Estimated by a model fitted to DFT

Task: estimate the surrogate r²SCAN+rVV10 result for Pnma NiGe(001) on I4/mcm Mo5Si3(100).
Answer: W_sep 3.55 J/m2

Q: What does surrogate r²SCAN+rVV10 give for tetragonal NbP(001) on a tetragonal FePt(101) substrate?
A: The W_sep is 4.43 J/m2.

Q: What does surrogate r²SCAN+rVV10 give for Fm-3m TaN(100) on Pnma Nb2C(100)?
A: The W_sep is 3.79 J/m2.

Task: estimate the surrogate r²SCAN+rVV10 result for hexagonal NbB2(10-11) on a rhombohedral Sb(0001) substrate.
Answer: W_sep 0.92 J/m2

Task: estimate the surrogate r²SCAN+rVV10 result for hexagonal V2AlC(0001) on a cubic CoGa(110) substrate.
Answer: W_sep 4.75 J/m2

Task: estimate the surrogate r²SCAN+rVV10 result for cubic ThTe(110) on a cubic Ag(111) substrate.
Answer: W_sep 1.63 J/m2

Task: estimate the surrogate r²SCAN+rVV10 result for the CoAl(110)–TiAl-terminated Ti3AlN(111) interface (remark: this method has passed no lab check, and failed one on pairs that react).
Answer: W_sep 4.22 J/m2

Q: What does surrogate r²SCAN+rVV10 give for cubic LuRh2(111) on a trigonal PbSb2O6(11-20) substrate (remark: this method failed a lab check: work of separation)?
A: The W_sep is 4.01 J/m2.

Task: estimate the surrogate r²SCAN+rVV10 result for the Bi(0001)–OsO2(110) interface (remark: this method has passed no lab check, and failed one on pairs that react).
Answer: W_sep 0.98 J/m2

Task: estimate the surrogate r²SCAN+rVV10 result for orthorhombic SrRuO3(010) on a cubic YSb(100) substrate.
Answer: W_sep 2.63 J/m2

Q: What does surrogate r²SCAN+rVV10 give for tetragonal ZnSiAs2(110) on a cubic Li2S(110) substrate?
A: The W_sep is 1.12 J/m2.

Q: What does surrogate r²SCAN+rVV10 give for the NiAl(110)–LaGaO3(100) interface (remark: this method failed a lab check: a work of adhesion's change between two substrates)?
A: The W_sep is 1.54 J/m2.

Task: estimate the surrogate r²SCAN+rVV10 result for cubic NdCd(110) on a cubic PrPt2(110) substrate.
Answer: W_sep 2.96 J/m2

Q: What does surrogate r²SCAN+rVV10 give for cubic RuTe2(111) on an orthorhombic PbCl2(001) substrate?
A: The W_sep is 0.38 J/m2.

Task: estimate the surrogate r²SCAN+rVV10 result for cubic LaSe(100) on a hexagonal Pm(0001) substrate.
Answer: W_sep 1.4 J/m2

Q: What does surrogate r²SCAN+rVV10 give for Im-3m Cs(110) on P63mc BeO(11-20) (remark: this method failed a lab check: work of separation)?
A: The W_sep is 0.43 J/m2.